ML-r²SCAN gives AgNiAl (space group F-43m) an elastic constant C44 of 54 GPa.
ML-r²SCAN gives SrMgNTa (space group R3m) a σ_abs/V for a small spherical nanoparticle in water at λ = 700–1350 nm of 6.2 μm²/μm³.